{"formula": "MgAl5Zn2", "sg": "I4/mmm", "xc": "ML-r2SCAN", "reflectance at 550 nm [%]": 84.1}
{"formula": "CuGeSiO5", "sg": "Pnnm, #58", "xc": "ML-PBE0", "min(E_non-FM) − EFM [meV per magnetic atom]": -5}